Machine-learning estimates (not simulated directly).

Q: What does ML-r2SCAN give for a (0 0 1) slab of SnTi₂As₃ (space group No. 115)?
A: The E_ad of H using r²SCAN is -0.25 eV.